Surrogate-model predictions

Calculations on a monoclinic Ir4Si5(001)/1T-PtTe2(0001) stack with ML-predicted r²SCAN+rVV10 yield a work of separation of 1.1 J/m².
Calculations on a rock-salt LiI(110)/rhombohedral Ca2PI(10-14) stack with ML-predicted r²SCAN+rVV10 yield a work of separation of 0.44 J/m².
With ML-predicted r²SCAN+rVV10, we obtain for an orthorhombic Ir3Si4(100)/orthorhombic BaAg2(011) stack a work of separation of 1.8 J/m².
With ML-predicted r²SCAN+rVV10, we obtain for a fcc Th(100)/orthorhombic Mo2C(101) stack a work of separation of 3.76 J/m².
Calculations on a hexagonal Tc(0001)/cubic ZrC(100) stack with ML-predicted r²SCAN+rVV10 yield a work of separation of 3.36 J/m².
Calculations on Fm-3m NaBr(110) on P4mm BaTiO3(110) with ML-predicted r²SCAN+rVV10 yield a work of separation of 0.88 J/m².
With ML-predicted r²SCAN+rVV10, we obtain for a cubic FeCo(110)/tetragonal CaHI(001) stack (remark: this method failed a lab check: work of separation) a work of separation of 0.39 J/m².
With ML-predicted r²SCAN+rVV10, we obtain for a tetragonal Mo3B2(100)/antifluorite K2Te(110) stack (remark: this method failed a lab check: work of separation) a work of separation of 1.23 J/m².
With ML-predicted r²SCAN+rVV10, we obtain for Cmcm YGe(111) on Fm-3m Ac(110) a work of separation of 1.42 J/m².
With ML-predicted r²SCAN+rVV10, we obtain for P-62m Pd2Si(10-10) on P63/mmc Nb2AlC(0001) a work of separation of 4.41 J/m².
With ML-predicted r²SCAN+rVV10, we obtain for an orthorhombic Li2PdO2(001)/tetragonal SrTiN2(001) stack a work of separation of 1.5 J/m².
With ML-predicted r²SCAN+rVV10, we obtain for a tetragonal Fe2B(101)/trigonal SrMg2Bi2(0001) stack (remark: this method failed a lab check: work of separation) a work of separation of 1.54 J/m².
Calculations on a L-Mg2NF(101)/hexagonal MnTe(0001) stack with ML-predicted r²SCAN+rVV10 yield a work of separation of 0.47 J/m².
With ML-predicted r²SCAN+rVV10, we obtain for a tetragonal NbP(001)/orthorhombic CrB(010) stack a work of separation of 4.72 J/m².
Calculations on zircon-type ScPO4(100) covered by Au(001) with ML-predicted r²SCAN+rVV10 (remark: this method failed a lab check: a work of adhesion's change between two substrates) yield a work of separation of 0.53 J/m².
Calculations on a cubic HfC(100)/trigonal SrMg2As2(0001) stack with ML-predicted r²SCAN+rVV10 (remark: this method failed a lab check: work of separation) yield a work of separation of 0.89 J/m².
Calculations on Fm-3m Al(100) on F-43m ZnTe(110) with ML-predicted r²SCAN+rVV10 (remark: this method failed a lab check: work of separation) yield a work of separation of 0.54 J/m².
Calculations on a cubic SrTl(110)/orthorhombic Ca3GeO(121) stack with ML-predicted r²SCAN+rVV10 (remark: this method failed a lab check: work of separation) yield a work of separation of 0.93 J/m².
Calculations on a tetragonal Hf2Si(101)/tetragonal NdOBr(001) stack with ML-predicted r²SCAN+rVV10 (remark: this method failed a lab check: work of separation) yield a work of separation of 0.55 J/m².
With ML-predicted r²SCAN+rVV10, we obtain for a cubic TiNiSn(110)/zinc-blende AlSb(110) stack a work of separation of 2.36 J/m².
With ML-predicted r²SCAN+rVV10, we obtain for a η′-Cu6Sn5(100)/cubic Fe(110) stack a work of separation of 2.81 J/m².
With ML-predicted r²SCAN+rVV10, we obtain for molybdenum disilicide-type WSi2(001) covered by Be(0001) (remark: this method has passed no lab check, and failed one on pairs that react) a work of separation of 2.46 J/m².
Calculations on a tetragonal Ir3Si(001)/cubic ZnSe(110) stack with ML-predicted r²SCAN+rVV10 (remark: this method failed a lab check: work of separation) yield a work of separation of 1.85 J/m².
Calculations on a CsCl-type LiTl(111)/trigonal V6C5(0001) stack with ML-predicted r²SCAN+rVV10 yield a work of separation of 2.47 J/m².